Estimates, from a fitted model

# ML-estimated melting point [kelvins]; ML-estimated thermal conductivity κ [W/(m K)]; ML-estimated Debye temperature [K]; ML-estimated formation enthalpy [eV atom⁻¹]; ML-estimated volume per atom [Å³]
Bi₃Al₂Nb₃ is 1344 7.0 232 -0.18 21.7
CsC2N3 is 564 2.79 171 -0.13 20.0
HoS0.99O0.01 is 2554 31.7 264 -2.27 20.2
MnCd2Br6 is 777 1.09 149 -1.12 28.3
AgPt2 is 1611 57 255 0.02 15.50
ordered MnSi₀.₅Sn₀.₅ is 1261 7.7 389 -0.19 15.20
HfNCl₀.₄₂₇Br₀.₂₇₃ (R-3m) is 1941 5.1 278 -2.00 16.75
EuGe₃I₂Br₆ is 565 0.59 131 -0.98 32.9
Ti₂La₂CO₈ is 1671 1.75 427 -3.24 12.59
Ag₄Al₃Se₁₅ is 830 0.57 189 -0.42 25.5
P₂Al is 1422 8.5 533 -0.50 17.67
Al7Rh3 is 1651 22.9 499 -0.78 14.84
AuHf (Pm-3m) is 2107 35.2 246 -0.59 19.10
Rb2Ge(AsS3)2 is 764 0.92 193 -0.69 27.0
Al₂₄Tm₅ is 1308 33.6 386 -0.29 18.91
Ge₅Ga₂.₉₄Al₀.₀₆ is 570 13.2 292 -0.03 20.5
BiF₁₈Rb₇Si₂ is 879 0.63 228 -3.13 17.65
Al₀.₉₉Sc₀.₀₁Cl₃ is 483 2.04 244 -1.85 22.6
MnLa₃Rb₉CsI₂₁ is 814 0.462 107 -1.62 47.6
In₃Ba is 1049 13.2 189 -0.43 30.8
GdAl3 is 1656 25.6 358 -0.45 19.83
Ba₄B₆SeS₁₂ is 1146 1.29 242 -1.27 23.0
Cs₀.₁₆Rb₁.₈₄ is 325 35.2 54.0 -0.02 92.0
Ti₀.₉₇V₀.₀₃O₂ is 2034 6.5 727 -3.25 10.71
GaBa (Pm-3m) is 1043 7.4 186 -0.44 33.0
Gd₂C₂O₇ is 1539 2.25 423 -2.76 11.66
Mg₂Tm is 1163 21.4 275 -0.10 25.3
CsGe₃ is 787 2.18 182 -0.19 30.8
Rb2ZrBr6 is 1013 0.58 136 -1.91 34.1
Al2InAs3 is 1454 8.0 323 -0.50 24.2
MoBa2O5 is 1698 1.64 313 -2.80 15.92
cerium diphosphide is 1757 2.96 344 -1.23 21.4